Machine-learning estimates for known or invented materials (not simulated directly):

Crystal; Space group; Case; Functional; Adsorption energy of CO by BEEF-vdW [eV]
Fe4Al5; I4/mmm; (301) surface; ML-BEEF-vdW, on RPBE's structures; -1.62